ML estimates for materials that may not exist

According to ML-r2SCAN+rVV10, amorphous Hf43B30Zr18Sc9 oxide (remark: a learned potential made the glass) has a formation energy of -3.42 eV/atom.
According to ML-r2SCAN, amorphous Fe82Ta15P3 (remark: a learned potential made the glass) has a formation energy of 0.09 eV/atom.
At the ML-r2SCAN+rVV10 level, melt-quenched amorphous 80.2BaO-19.8B2O3 (mol%) (remark: a learned potential made the glass) shows a formation energy of -2.97 eV/atom.
At the ML-r2SCAN+rVV10 level, melt-quenched amorphous 56SiO2-29ZrO2-15PbO (mol%) (remark: a learned potential made the glass) shows a formation energy of -3.00 eV/atom.
At the ML-r2SCAN+rVV10 level, melt-quenched amorphous Sb27S9Mg11Se53 (remark: a learned potential made the glass) shows a formation energy of -0.38 eV/atom.
According to ML-r2SCAN+rVV10, melt-quenched amorphous Ge73Sb10Te17 (remark: a learned potential made the glass) has a formation energy of 0.17 eV/atom.
According to ML-r2SCAN+rVV10, melt-quenched amorphous Zn15Te85 (remark: a learned potential made the glass) has a formation energy of 0.00 eV/atom.
According to ML-r2SCAN+rVV10, amorphous Ni at 3.289 g/cm³ (remark: a learned potential made the glass) has a formation energy of 0.34 eV/atom.
According to ML-r2SCAN+rVV10, amorphous Si29N71 at 2.300 g/cm³ (remark: a learned potential made the glass) has a formation energy of -0.63 eV/atom.
According to ML-r2SCAN+rVV10, melt-quenched amorphous Si0.87K0.13O0.979N0.551 (remark: a learned potential made the glass) has a formation energy of -2.17 eV/atom.
According to ML-r2SCAN+rVV10, melt-quenched amorphous C49Al36H15 (mass density 2.434 g cm⁻³) (remark: a learned potential made the glass) has a formation energy of 0.14 eV/atom.
At the ML-r2SCAN level, amorphous Nb58B27P15 (remark: a learned potential made the glass) shows a formation energy of -0.48 eV/atom.
At the ML-r2SCAN level, a-W58Zr23B19 (remark: a learned potential made the glass) shows a formation energy of 0.12 eV/atom.
At the ML-r2SCAN+rVV10 level, amorphous P4Se96 (remark: a learned potential made the glass) shows a formation energy of 0.09 eV/atom.
According to ML-r2SCAN, a-Al79B21 (remark: a learned potential made the glass) has a formation energy of 0.08 eV/atom.
According to ML-r2SCAN+rVV10, melt-quenched amorphous Nb0.79P0.21O1.726N0.516 (remark: a learned potential made the glass) has a formation energy of -2.38 eV/atom.